Predictions of a model fitted to DFT for known or invented materials:

AlInP$_{2}$(100) (P$\bar{4}$m2) [zincblende (110)]/MoS$_{2}$(0001) (P6$_{3}$/mmc) heterostructure by ML-r²SCAN+rVV10 with HSE06 band edges -> valence offset (film less substrate) -0.1 eV
Li2CuP2O7 (space group C2/c) by ML-r²SCAN -> electronic permittivity by r2SCAN 2.7
NbCuLa$_{2}$O$_{6}$ (space group P2$_{1}$/c, monoclinic), (10$\bar{1}$) slab by ML-r²SCAN -> surface energy 0.8 J/m²
Mg$_{2}$Sb$_{2}$O$_{5}$ (space group P2$_{1}$/m, monoclinic) by ML-HSE -> predicted band gap 3.1 eV
RbI(100) (Fm$\bar{3}$m)/ScN(100) (Fm$\bar{3}$m) heterostructure by ML-r²SCAN+rVV10 with HSE06 band edges -> valence offset (film less substrate) -2.3 eV
TlGaMo2O8 (space group P-3m1) by ML-r²SCAN, quasi-harmonic to first order -> mean linear thermal expansion at 300 K by r2SCAN 13 10⁻⁶/K
LuAgSe$_{2}$ (space group I$\bar{4}$2d, tetragonal), (102) slab by ML-r²SCAN -> ionization energy 5.7 eV
Ag$_{3}$Ni$_{7}$Mg$_{7}$La$_{14}$ (space group Pnnm, orthorhombic) by ML-r²SCAN -> predicted band gap 0.0 eV
a-Si$_{0.46}$Ge$_{0.31}$Mg$_{0.23}$O$_{1.77}$ by ML-r²SCAN+rVV10 (remark: a learned potential made the glass) -> density 3.1 g/cm³
USc$_{6}$O$_{12}$ (space group R$\bar{3}$, rhombohedral), O hopping between interstitial positions, ion charge: -2, path: the easiest by ML-r²SCAN on a learned potential's paths -> migration barrier 1.2 eV
BaZnF$_{4}$(110) (Cmc2$_{1}$)/ZnGa$_{2}$O$_{4}$(100) (Fd$\bar{3}$m) heterostructure by ML-r²SCAN+rVV10 with HSE06 band edges -> valence offset (film less substrate) -0.8 eV
Ba5Pd2Zn (space group Fmm2) by ML-r²SCAN -> plasma frequency 1.8 eV
TlBr(110) (Pm$\bar{3}$m)/Y$_{2}$Ti$_{2}$O$_{7}$(110) (Fd$\bar{3}$m) heterostructure by ML-r²SCAN+rVV10 with HSE06 band edges -> valence offset (film less substrate) 1.7 eV
AuCs$_{2}$ (space group P4$_{2}$/mnm, tetragonal), (301) slab by ML-r²SCAN -> surface energy 0.1 J/m²
In0.75Al0.25As/GaP0.0625Sb0.9375 on Al0.3125Ga0.6875Sb(001) by ML-HSE06 with spin–orbit coupling (remark: this method failed a lab check) -> electron barrier from the first layer into the second 0.5 eV
MgPd$_{4}$ (space group Fdd2, orthorhombic) by ML-r²SCAN -> plasma frequency 3.8 eV
a-La$_{0.44}$Hf$_{0.34}$Zr$_{0.22}$O$_{1.78}$ by ML-r²SCAN+rVV10 (remark: a learned potential made the glass) -> Young's modulus 108 GPa
CaRhAl (space group Pnma), neutral Ca vacancy, Ca-rich by ML-r²SCAN -> formation energy 2.5 eV
a-Si$_{0.44}$B$_{0.32}$Ca$_{0.24}$O$_{1.6}$ by ML-r²SCAN+rVV10 (remark: a learned potential made the glass) -> formation energy -2.9 eV/atom
amorphous Ti₂₃.₉Al₁₁.₃O₆₄.₈ by ML-r²SCAN+rVV10 (remark: a learned potential made the glass) -> density 3.7 g/cm³
Ta$_{3}$ScHfO$_{6}$F$_{10}$ (space group P2$_{1}$/c, monoclinic) by ML-r²SCAN+rVV10 -> electron effective mass 3 electron masses
amorphous SiO$_{2}$/HfO$_{2}$ stack with an oxide layer whose cations are 75% aluminum and 25% tellurium by ML-r²SCAN (remark: a learned potential made the glass; this method failed a lab check; the HfO2 is largely crystalline) -> threshold shift -0.07 V
Sn$_{2}$In$_{2}$Ba$_{3}$ (space group Immm, orthorhombic) by ML-r²SCAN -> phonon-limited resistivity at 300 K 100 μΩ cm
a-B$_{0.39}$Si$_{0.38}$P$_{0.23}$O$_{1.92}$ by ML-r²SCAN+rVV10 (remark: a learned potential made the glass) -> density 2.2 g/cm³
WPt$_{3}$Ta$_{3}$Se$_{6}$S$_{8}$ (space group P$\bar{3}$, trigonal), (0001) slab by ML-BEEF-vdW, on RPBE's structures -> adsorption energy of C by BEEF-vdW 4.5 eV
film of Mo(110) (Im$\bar{3}$m) on CaS(100) (Fm$\bar{3}$m) by ML-r²SCAN+rVV10 with HSE06 band edges (remark: this method failed a lab check) -> electron barrier 0.4 eV
RuNiLiNa$_{3}$O$_{6}$ (space group C2, monoclinic) by ML-r²SCAN+U -> hole mass 9 m_e
I-42m Cu2ZnSiTe4(001) on R-3m SmSI(0001) by ML-r²SCAN+rVV10 (remark: this method failed a lab check) -> work of separation 0.2 J/m²
WLiNa$_{3}$O$_{5}$ (space group P$\bar{1}$, triclinic), (1$\bar{1}$0) slab by ML-r²SCAN -> surface energy 0.6 J/m²
Fe$_{3}$SrN (space group Pm$\bar{3}$m, cubic), neutral Sr monovacancy (VSr), under strontium-rich conditions by ML-r²SCAN -> formation energy 1.9 eV
AlAs(001) with a LaS overlayer by ML-r²SCAN with HSE06 band edges (remark: this method failed a lab check) -> electron barrier 1.0 eV
Cs$_{2}$CrO$_{4}$ (caesium chromate) (space group Pmn2$_{1}$, orthorhombic) by ML-HSE -> predicted band gap 4.7 eV